Estimates for ideal, clean interfaces

estimated r²SCAN+rVV10 predicts that Sc (0001) deposited on Ta2B (101) (remark: this method has passed no lab check, and failed one on pairs that react) has a work of separation W_sep of 3.9 J/m².

estimated r²SCAN+rVV10 predicts that a Ti6Ge5 (110)/TiN (100) stack has a work of separation W_sep of 1.85 J/m².

estimated r²SCAN+rVV10 predicts that an YH2 (110)/Y2BiO2 (103) stack has a work of separation W_sep of 1.38 J/m².

estimated r²SCAN+rVV10 gives a NiB (110)/GaAs (110) stack (remark: this method failed a lab check: work of separation) a work of separation W_sep of 1.92 J/m².